Predictions of a model fitted to DFT for known or invented materials.

Q: What does ML-r²SCAN+U give for Ca2Ni7GeH6O14 [C2]?
A: The mean electron effective mass is 1.04 m_e.

Q: What does ML-r²SCAN+rVV10 give for Eu2RbI5 [P2_1/c]?
A: The mean electron effective mass is 1.24 m_e.

Task: estimate the ML-r2SCAN result for Rb2SrPt2O6 [R-3m].
Answer: mean electron effective mass 2.35 m_e

Q: What does ML-HSE06 with spin-orbit coupling where it matters give for Dy2SnTl2S6 [P-3]?
A: The mean electron effective mass is 0.52 m_e.

Q: What does ML-r2SCAN give for TiYO3Br [C2/m]?
A: The mean electron effective mass is 7.5 m_e.

Task: estimate the ML-r2SCAN result for Na2BePH [P21/m].
Answer: mean electron effective mass 0.79 m_e

Task: estimate the ML-r²SCAN+U result for SrTi9ZnBi12P2O42 [Cm].
Answer: mean electron effective mass 2.08 m_e

Task: estimate the ML-r2SCAN result for Sn5AlSbI8Cl8 [P-1].
Answer: mean electron effective mass 1.06 m_e

Q: What does ML-HSE06 with spin-orbit coupling where it matters, over all directions give for YGa3P4 [I-42m] (carriers: electrons)?
A: The mean electron effective mass is 0.41 m_e.

Q: What does ML-r²SCAN+rVV10 give for NbBr4F [Imm2]?
A: The mean electron effective mass is 3.7 m_e.

Q: What does ML-r²SCAN+rVV10 give for V4H11NO6Se2 [P-1]?
A: The mean electron effective mass is 10.1 m_e.

Q: What does ML-r2SCAN give for Fe2TlNa3O6 [C2/m]?
A: The mean electron effective mass is 0.69 m_e.

Task: estimate the ML-r²SCAN+rVV10 result for La3LiK2Se6 [C2/m].
Answer: mean electron effective mass 0.64 m_e

Q: What does ML-r2SCAN give for NbK2Cl4F2 [C2/m]?
A: The mean electron effective mass is 16.7 m_e.

Task: estimate the ML-r²SCAN+rVV10 result for CaAg2GeS4 [Pmn21].
Answer: mean electron effective mass 0.29 m_e

Q: What does ML-r²SCAN+U give for Ni5Zn3O8 [R-3m]?
A: The mean electron effective mass is 0.30 m_e.

Q: What does ML-r2SCAN give for Al3LiK2Cs3F15 [C2/c]?
A: The mean electron effective mass is 0.52 m_e.

Q: What does ML-r2SCAN give for AlCdLa3Te7 [P6_3]?
A: The mean electron effective mass is 0.91 m_e.

Task: estimate the ML-r²SCAN+U result for TiIn3Mn3SbO12 [P1].
Answer: mean electron effective mass 0.36 m_e

Q: What does ML-r²SCAN+rVV10 give for C8H16NiLa2O5 [Pmmn]?
A: The mean electron effective mass is 8.0 m_e.

Q: What does ML-r2SCAN give for CdCaGe2O8 [R3]?
A: The mean electron effective mass is 0.91 m_e.

Q: What does ML-r2SCAN give for LiGeSe2 [P-1]?
A: The mean electron effective mass is 0.44 m_e.

Q: What does ML-r2SCAN give for Ag2GaSbS4 [Pmn21]?
A: The mean electron effective mass is 0.58 m_e.

Task: estimate the ML-r2SCAN result for Na2Si3O7 [P21/c].
Answer: mean electron effective mass 0.51 m_e

Q: What does ML-r2SCAN give for TlAg2GaF6 [R-3]?
A: The mean electron effective mass is 0.73 m_e.

Task: estimate the ML-r²SCAN+U result for MgCu2Mo9F60 [P-3].
Answer: mean electron effective mass 40 m_e

Q: What does ML-r²SCAN+rVV10 give for C7H13Cl3O5 [P2_1]?
A: The mean electron effective mass is 9.1 m_e.

Q: What does ML-r2SCAN give for Sn2Bi4S5O5 [I4/mmm]?
A: The mean electron effective mass is 0.252 m_e.

Q: What does ML-r²SCAN+rVV10 give for C14H10S2O6Ta [P-1]?
A: The mean electron effective mass is 7.1 m_e.

Q: What does ML-r2SCAN give for La8ICl7O8 [Pnma]?
A: The mean electron effective mass is 3.3 m_e.

Q: What does ML-r²SCAN+rVV10, without spin-orbit coupling, over all directions give for K7CaH6Os2N9 [P2_1/c]?
A: The mean electron effective mass is 4.8 m_e.

Task: estimate the ML-r2SCAN result for Hg10Sc3Na4Sb2As9 [I-4].
Answer: mean electron effective mass 0.109 m_e